# Learned estimates of DFT results for known or invented materials

[ML-r²SCAN] monoclinic NaNpN2 (C2/m): estimated Eg^SOC = 0.6 eV
[ML-r2SCAN+U shifted to the HSE06 gap] orthorhombic Cu14ZnNiO16 (Pmmm): static electronic birefringence = 0.5
[ML-r2SCAN+rVV10 and r2SCAN] NaHgSF (Pbcn): highest polar longitudinal optical phonon frequency = 417 cm⁻¹
[ML-r2SCAN+rVV10 shifted to the HSE06 gap] monoclinic C16H13BrOS (Cc): maximum theoretical PV efficiency for a 0.5-micrometer-thick absorber (direct absorption only) = 1 %
[ML-r2SCAN+rVV10] amorphous Ga39Se33W28 oxide (remark: a learned potential made the glass): mean coordination of the cations = 4.5
[ML-r²SCAN] monoclinic Ti4SiSb8P3O12 (P2/m): avg. Im ε_inter for λ from 800 to 2500 nm = 13
[ML-r2SCAN+rVV10 shifted to the HSE06 gap] SrAgTeBr (R-3m): ordinary refractive index at 589 nm = 2.5
[ML-r²SCAN] monoclinic Sc6GeC2Se3 (C2/m): electronic DOS g(EF) = 0.12 per eV per atom
[ML-r2SCAN+rVV10] triclinic Cu2SeO6 (P-1), 300 K: lattice thermal conductivity κL for 100 nm grains = 6 W/(m·K)
[ML-r²SCAN] TiPt4Zn3 (I4/mmm): interband contribution to ε2 at 0.5 eV = 38
[ML-r2SCAN+rVV10 shifted to the HSE06 gap] monoclinic C10H17BBr4O5 (P21): direct absorption coefficient at 589 nm = 0 per μm
[ML-r²SCAN] tetragonal MgIr2Pd9 (I4/mmm): absorption cross section per unit volume of a small sphere in water from 700 to 1350 nm = 2.5 μm²/μm³